These calculated values have been blurred a little, so none is exact

At the approximate HSE06 level, Sn on Ga's site next to interstitial H in InGaZnO4 in P2/m (an ordered alloy) shows a binding energy (positive if they attract) (Fermi level at mid-gap) of -0.71 eV.